ML-r²SCAN+rVV10 with HSE06 band edges predicts that a trigonal Tm2O2S(0001)/monoclinic Cu2SiS3(010) heterostructure (remark: 4f levels left out) has a barrier height for holes going from Tm2O2S to Cu2SiS3 of -1.60 eV.

ML-DFT-r2SCAN predicts that phosphorus(V) oxide [No. 92] has a shear modulus of 69 GPa.

ML-DFT-HSE06 predicts that Ce3Zr5O16 [No. 21] has an electronic contribution to the dielectric constant of 4.86.

ML-r²SCAN with HSE06 band edges predicts that the gallium self-interstitial in NaGaGe [No. 216] (remark: further charges may be stable) has a trap level Et − Ev (+/0) of 0.31 eV.

ML-DFT-r2SCAN predicts that the (02-3) surface of Gd8GaAl7O24 [No. 2] has a valence band maximum below the vacuum level of 6.57 eV.

ML-DFT-r2SCAN gives La8Te3S3O8 [No. 2] an electron effective mass m* of 0.53 m_e.

ML-DFT-r2SCAN predicts that MgTi2Ta2N5 [R-3m] has a shear modulus of 181 GPa.

ML-DFT-HSE06 predicts that Rb28Ga4Ge7Te31 [No. 137] has an estimated electronic band gap of 1.35 eV.

ML-DFT-r2SCAN gives the germanium–nickel anti-site defect pair in YNiGe3 [No. 65] (charge: 0) an E_f (close antisite pair) of 1.76 eV.

ML-DFT-HSE06 gives Ti9Nb3Ga15Si4Pt3 [No. 187] an estimated electronic band gap of 0.00 eV.

ML-DFT-r2SCAN predicts that Cs3V5S14 [No. 14] has a static k value of 10.0.

ML-r²SCAN+rVV10 predicts that the orthorhombic Au2O3(010)/fcc Ag(100) interface (remark: this method failed a lab check) has a separation work of 2.34 J/m^2.